Properties predicted by machine learning for possibly hypothetical materials:

crystal; method; remark; result
P63/mmc Ti2AlC(0001) on F-43m GaAs(100), fit 4; ML-r2SCAN+rVV10; this method failed a lab check; ideal work of separation 3.57 J/m^2
amorphous Ga18S82; ML-r2SCAN+rVV10; a learned potential made the glass; modulus of elasticity 16.4 GPa